{"compound": "La2MgAl4Si3 (lanthanum magnesium aluminum silicide)", "space_group": "P-4m2", "method": "ML-DFT (r2SCAN)", "plasma frequency [eV]": 4.41}
{"compound": "Y2FeCo17Si8 (yttrium iron cobalt silicide)", "space_group": "Fmmm", "method": "ML-DFT (r2SCAN)", "shear modulus [GPa]": 96}
{"compound": "interface of InAs1−xSbx (x = 0.0625) with AlxGa1−xSb (x = 0.6875) on In0.75Al0.25As(001)", "method": "ML-HSE06 with spin–orbit coupling", "remark": "this method failed a lab check", "hole barrier from the first layer into the second [eV]": -0.31}
{"compound": "V2In3P4O15", "space_group": "P-1", "method": "ML-DFT (r2SCAN)", "mean linear thermal expansion at 300 K [ppm/K]": 9.4}
{"compound": "BaNa2O2", "space_group": "P-1", "method": "ML-DD-r2SCANH with spin-orbit coupling", "estimated band gap [eV]": 5.28}
{"compound": "1L TiS3 contacted by Cr(100)", "method": "ML-r2SCAN+rVV10", "unrelaxed work of separation [J/m²]": 6.44}
{"compound": "Hf15.5Si14.1Zn5.6O64.8 glass", "method": "ML-r2SCAN+rVV10", "remark": "a learned potential made the glass", "density [g/cm³]": 5.95}
{"compound": "ThCd4SiSe3S5", "space_group": "I41/acd", "method": "ML-DFT (r2SCAN)", "remark": "without LO-TO splitting", "highest zone-center phonon [cm-1]": 510}
{"compound": "Y4Ga2Ta5", "space_group": "P2/m", "method": "ML-DFT (r2SCAN)", "bulk modulus [GPa]": 92}
{"compound": "Rb3LiSi4 (rubidium lithium silicide)", "space_group": "P21/c", "method": "ML-DFT (r2SCAN)", "estimated band gap [eV]": 1.78}
{"compound": "BaGeSi3O9", "space_group": "P-6c2", "system": "Na_Ba defect", "method": "ML-DD-RSH-CAM", "remark": "further charges may be stable", "transition level above valence band (0/-1) [eV]": 2.27}
{"compound": "KZr9Cd4Au2N3", "space_group": "P-3m1", "method": "ML-DFT (PBEsol)", "bulk modulus [GPa]": 90}
{"compound": "AgAl5Se8 (silver aluminum selenide)", "space_group": "P-42m", "method": "ML-hybrid DFT (HSE06)", "estimated band gap [eV]": 2.28}
{"compound": "VIr3/GaN(000-1) interface", "method": "ML-r2SCAN with HSE06 band edges", "remark": "this method failed a lab check", "electron barrier [eV]": 1.35}
{"compound": "BaAgScTe3", "space_group": "P21/m", "method": "ML-hybrid DFT (HSE06)", "estimated band gap [eV]": 0.98}
{"compound": "Pt(110) [Fm-3m]/BeO(10-10) [P63mc] interface", "method": "ML-r2SCAN+rVV10 with HSE06 band edges", "remark": "this method failed a lab check", "electron barrier [eV]": 5.58}
{"compound": "TiGa2B2Pt15", "space_group": "Im-3m", "method": "ML-DFT (r2SCAN)", "shear modulus [GPa]": 75}
{"compound": "K-Pt-Sn compound KPtSn2", "space_group": "Cmcm", "method": "ML-DFT (r2SCAN)", "estimated band gap [eV]": 0.00}
{"compound": "P42/mnm TiO2(101) on Fm-3m KCl(100)", "method": "ML-r2SCAN+rVV10 with HSE06 band edges", "valence offset (film less substrate) [eV]": 0.85}
{"compound": "amorphous Cu59Mg41 oxynitride with 26% N", "method": "ML-r2SCAN+rVV10", "remark": "a learned potential made the glass", "formation energy [eV/atom]": -1.37}
{"compound": "GeSe (germanium selenide)", "space_group": "Pnma", "system": "(1 0 0) face", "method": "ML-r2SCAN+rVV10", "ionization potential [eV]": 4.95}
{"compound": "Sr(AsF6)F", "space_group": "Imma", "system": "strontium vacancy diffusion, ion charge: 2, path: the easiest", "method": "ML-HSE06 on a learned potential's paths", "migration barrier [eV]": 1.71}
{"compound": "Y-Ir-Ga compound Y3Ir7Ga2", "space_group": "R-3m", "method": "ML-DFT (r2SCAN)", "formation energy [eV/atom]": -0.78}
{"compound": "NaCa2Si3O8(OH)", "space_group": "P-1", "system": "Sb_O defect", "method": "ML-DD-RSH-CAM", "remark": "further charges may be stable", "transition level above valence band (0/-1) [eV]": 6.02}